ML estimates for materials that may not exist (not calculations).

With an ML model of the study of adsorption in HSE06 (starting from r2SCAN's structures), we obtain for the (021) K2NaCa3Zn3SiS7 surface (Pban, No. 50) a CO adsorption energy (HSE06) of -0.57 eV.
Calculations on the (100) face of TlMnCl3 (thallium manganese trichloride) (Pm-3m, No. 221) (from the bulk band edges) with ML-r2SCAN+rVV10 yield an E_vac − E_VBM of 6.42 eV.
With ML-r2SCAN meta-GGA, we obtain for C3AsN3 (R-3, No. 148) a bulk modulus K of 9.3 GPa.
With ML-r2SCAN meta-GGA, we obtain for Ta3Cr8Al (P2, No. 3) an estimated E_gap of 0.00 eV.
Calculations on a nickel atom occupying a tin lattice site (NiSn) in Mn4SnO8 (C2/m, No. 12) with an ML model of the study of a defect (r2SCAN+rVV10, against HSE06's band edges) (remark: further charges may be stable) yield a ΔEf of the defect at midgap under optimal growth conditions for its formation of 1.11 eV.
Calculations on ScVMn3Ni (P213) with ML-r2SCAN, quasi-harmonic to first order yield a mean linear thermal expansion coefficient at 300 K from r2SCAN of 11.7 10⁻⁶/K.
Calculations on GeGa11C12 (P3m1, No. 156) with ML-HSE06+D3 yield an enthalpy of formation of 0.13 eV atom⁻¹.
With ML-r2SCAN+rVV10, we obtain for melt-quenched amorphous (P2O5)0.389(SrO)0.542(HfO2)0.069 (remark: a learned potential made the glass) a formation energy of -2.90 eV atom⁻¹.
With ML-r2SCAN+rVV10, we obtain for C10H9I3N2 (R-3m) an effective mass of a hole (m*h) of 3.05 mₑ.
With ML-r2SCAN and r2SCAN+rVV10, we obtain for Mg5In2WS10 (C2, No. 5) an εs of 11.2.
With ML-r2SCAN+U+rVV10, we obtain for the (01-15) surface of Y3InBr12 (R-3) (from the bulk band edges) an E_vac − E_VBM of 7.64 eV.
Calculations on SrO(100) deposited on Cs2PbCl6(100) with ML-r2SCAN+rVV10 (remark: this method failed a lab check) yield a work of separation of 0.19 J/m^2.
Calculations on K3Al5Zn9SnSe19 (P-1, No. 2) with ML-HSE06 hybrid DFT yield an estimated E_gap of 2.40 eV.
With ML-r2SCAN+rVV10, we obtain for melt-quenched amorphous Si21Sb18P7Se54 (remark: a learned potential made the glass) a formation energy of -0.25 eV atom⁻¹.
Calculations on Cu on B's site in BP (P63mc) (in the growth that favours it most) with ML-r2SCAN with HSE06 band edges (remark: further charges may be stable) yield an energy of defect formation with the Fermi level at the gap centre of 2.64 eV.
With ML-r2SCAN meta-GGA, we obtain for the (021) AlC8 surface (Pmmn, No. 59) a workfunction of 4.37 eV.
With ML-r2SCAN meta-GGA, we obtain for Zr3Rh2PtAl3 (P-62m, No. 189) a shear modulus of 56 GPa.
With ML-r2SCAN meta-GGA, we obtain for Lu3Si5 on 6H-SiC(0001) an energy per unit interface area of 1.26 J/m^2.
With ML-HSE06 + spin-orbit coupling, we obtain for the interface of AlxGa1−xAs (x = 0.5) with GaAs1−xPx (x = 0.0625) (substrate: Ge(110)) (remark: this method failed a lab check) a conduction band discontinuity ΔEc (positive if higher in the second layer) of -0.34 eV.
Calculations on La6Ag6Sn2Sb2Te7S5 (C2, No. 5) with ML-r2SCAN+rVV10 yield an estimated E_gap of 0.65 eV.
Calculations on KNa2Bi (Fm-3m) with ML-r2SCAN+rVV10, quasi-harmonic to first order yield a mean linear thermal expansion coefficient at 300 K from r2SCAN of 38.8 10⁻⁶/K.
With ML-r2SCAN meta-GGA, we obtain for the (0001) face of Y2O3 (yttrium(III) oxide) (R-3c, No. 167) (from the bulk band edges) an E_vac − E_VBM of 4.24 eV.
Calculations on Ag2MgF5 (Pbcn, No. 60) with ML-HSE06 hybrid DFT yield an estimated E_gap of 0.32 eV.
Calculations on the LaCuO2(01-12)/GaAs(110) heterointerface with ML-r2SCAN+rVV10 with HSE06 band edges yield a valence band discontinuity ΔEv (positive if higher in the film) of -1.49 eV.
With ML-r2SCAN+rVV10 with HSE06 band edges, we obtain for the ZnWO4(110)/KYS2(10-14) heterointerface a valence band discontinuity ΔEv (positive if higher in the film) of -2.47 eV.
With ML-r2SCAN meta-GGA, we obtain for a neutral missing palladium atom (VPd) in La2Pd4CuAs3 (P-4m2, No. 115) (under palladium-rich conditions) a ΔEf of 0.82 eV.
Calculations on the (001) Ag2Ca3Sr2O2Cl6 surface (P-1, No. 2) with ML-r2SCAN meta-GGA yield a surface energy of 0.18 J/m^2.
Calculations on neodymium at the palladium position in PdSeO3 (C2/m, No. 12) with ML-DD-RSH-CAM (remark: further charges may be stable; 4f levels left out) yield a (0/+1) donor level above the valence band of 2.35 eV.
Calculations on the interface of CdSe1−xTex (x = 0.875) with CdS (substrate: GaSb(001)) with ML-HSE06 + spin-orbit coupling (remark: this method failed a lab check) yield a valence band discontinuity ΔEv (positive if higher in the first layer) of 1.26 eV.
Calculations on melt-quenched amorphous Ti0.51Si0.44Al0.05O1.412N0.375 with ML-r2SCAN+rVV10 (remark: a learned potential made the glass) yield a formation energy of -2.71 eV atom⁻¹.
Calculations on BaGa2SnO6 (R3, No. 146) with ML-r2SCAN+U yield an electron effective mass m* of 0.30 mₑ.
With ML-r2SCAN meta-GGA, we obtain for Ge(110) with a Cu2Sb overlayer an energy per unit interface area of 0.61 J/m^2.